# Estimates from a network trained on simulations for known or invented materials

[ML-r2SCAN with HSE06 band edges] V₂Bi₄O₁₁ [P-1], Si incorporated on the vanadium sublattice, in the growth regime where the defect forms most readily (remark: further charges may be stable): defect formation energy E^f for a mid-gap Fermi level = 0.49 eV
[ML-r2SCAN+rVV10 with HSE06 band edges] YBiS₃ [Pnma], antisite S on the Bi sublattice, in the growth regime where the defect forms most readily (remark: further charges may be stable): defect formation energy E^f for a mid-gap Fermi level = 1.30 eV
[ML-r2SCAN+rVV10 with HSE06 band edges] CdZnSe2 [Pnma], Zn on Se's site, in the growth that favours it most (remark: further charges may be stable): defect formation energy E^f for a mid-gap Fermi level = 1.94 eV
[ML-r2SCAN with HSE06 band edges] GeSe₂O₆ [Pa-3], Au incorporated on the Ge sublattice, in the growth regime where the defect forms most readily (remark: further charges may be stable): defect formation energy E^f for a mid-gap Fermi level = 2.24 eV
[an ML model of the study of a defect (r2SCAN, against HSE06's band edges)] Mg₂SiO₄ [Pnma], Ga incorporated on the Si sublattice (remark: further charges may be stable): ΔHf of the defect at EF = E_VBM + Eg/2 in its most favorable growth limit = 0.52 eV
[ML-r2SCAN with HSE06 band edges] Zn₂Ca₂O₂SeS [P3m1], Ba incorporated on the O sublattice, in the growth regime where the defect forms most readily (remark: further charges may be stable): defect formation energy E^f for a mid-gap Fermi level = 4.70 eV
[ML-r2SCAN with HSE06 band edges] NaB₃Se₅ [Pna2₁], antisite Se on the Na sublattice, in the growth regime where the defect forms most readily (remark: further charges may be stable): defect formation energy E^f for a mid-gap Fermi level = 0.97 eV
[ML-r2SCAN with HSE06 band edges] RhP₂ [P2₁/c], Ge incorporated on the P sublattice, in the growth regime where the defect forms most readily (remark: further charges may be stable): defect formation energy E^f for a mid-gap Fermi level = 0.51 eV
[ML-r2SCAN with HSE06 band edges] C₉H₁₂O₃S [P2₁], N incorporated on the O sublattice, in the growth regime where the defect forms most readily (remark: further charges may be stable): defect formation energy E^f for a mid-gap Fermi level = 1.88 eV
[ML-r2SCAN with HSE06 band edges] Ba3WO6 [R-3], Nb on W's site, in the growth that favours it most (remark: further charges may be stable): defect formation energy E^f for a mid-gap Fermi level = 0.24 eV
[ML-r2SCAN with HSE06 band edges] Cu6Zn3Sn3Se4S8 [Cm], O on S's site, in the growth that favours it most (remark: further charges may be stable): defect formation energy E^f for a mid-gap Fermi level = 0.79 eV
[ML-r2SCAN with HSE06 band edges] SnGa₄O₇ [Pmn2₁], Sb incorporated on the Sn sublattice, in the growth regime where the defect forms most readily (remark: further charges may be stable): defect formation energy E^f for a mid-gap Fermi level = 0.83 eV
[ML-r2SCAN with HSE06 band edges] Ga₂O₃ [R-3c], Ni incorporated on the Ga sublattice, in the growth regime where the defect forms most readily (remark: further charges may be stable): defect formation energy E^f for a mid-gap Fermi level = 0.71 eV
[ML-r2SCAN with HSE06 band edges] BaAsO₃ [P2₁/c], interstitial Ba, in the growth regime where the defect forms most readily (remark: further charges may be stable): defect formation energy E^f for a mid-gap Fermi level = 3.56 eV
[ML-r2SCAN+rVV10 with HSE06 band edges] Zn₂Mg₂CsP₃ [Pmmm], Zn vacancy, in the growth regime where the defect forms most readily (remark: further charges may be stable): defect formation energy E^f for a mid-gap Fermi level = 1.08 eV
[ML-r2SCAN with HSE06 band edges] Zn₂Cu₂Ca₃As₄ [P-3m1], O incorporated on the As sublattice, in the growth regime where the defect forms most readily (remark: further charges may be stable): defect formation energy E^f for a mid-gap Fermi level = 2.27 eV
[ML-r2SCAN+rVV10 with HSE06 band edges] W₃S₂Se₄ [P-6m2], interstitial S, in the growth regime where the defect forms most readily (remark: further charges may be stable): defect formation energy E^f for a mid-gap Fermi level = 3.39 eV
[ML-r2SCAN+rVV10 with HSE06 band edges] ZnSnAs2 [I-42d], Sn on Zn's site, in the growth that favours it most (remark: further charges may be stable): defect formation energy E^f for a mid-gap Fermi level = 0.49 eV
[ML-r2SCAN with HSE06 band edges] ZnMg₂Se₂S [Cmc2₁], Al incorporated on the Mg sublattice, in the growth regime where the defect forms most readily (remark: further charges may be stable): defect formation energy E^f for a mid-gap Fermi level = -0.40 eV
[ML-r2SCAN with HSE06 band edges] BiLuO₃ [Pnma], N incorporated on the O sublattice, in the growth regime where the defect forms most readily (remark: further charges may be stable): defect formation energy E^f for a mid-gap Fermi level = 2.75 eV
[ML-r2SCAN with HSE06 band edges] In₆Bi₄O₁₅ [R3], interstitial In, in the growth regime where the defect forms most readily (remark: further charges may be stable): defect formation energy E^f for a mid-gap Fermi level = 3.08 eV
[ML-r2SCAN with HSE06 band edges] AlInCu₂S₄ [I-42m], Sc incorporated on the In sublattice, in the growth regime where the defect forms most readily (remark: further charges may be stable): defect formation energy E^f for a mid-gap Fermi level = 0.37 eV
[ML-r2SCAN with HSE06 band edges] BaTiO₄ [Pna2₁], F incorporated on the O sublattice, in the growth regime where the defect forms most readily (remark: further charges may be stable): defect formation energy E^f for a mid-gap Fermi level = 0.38 eV
[an ML model of the study of a defect (r2SCAN, against HSE06's band edges)] MgSiAsP [I2₁2₁2₁], H interstitial defect (remark: further charges may be stable): ΔHf of the defect at EF = E_VBM + Eg/2 in its most favorable growth limit = 1.40 eV